- Ga9Ir2 (space group Pc, monoclinic): ML-r²SCAN small-sphere absorption in water over the 400–700 nm range 8.2 μm²/μm³
- GaMn2V3 (space group R-3m, rhombohedral): ML-r²SCAN small-sphere absorption in water over the 400–700 nm range 11 μm²/μm³
- NiCu4Al5 (space group C2/m): ML-r²SCAN small-sphere absorption in water over the 400–700 nm range 14 μm²/μm³
- Au2MgPt (space group I-4m2, tetragonal): ML-r²SCAN small-sphere absorption in water over the 400–700 nm range 19 μm²/μm³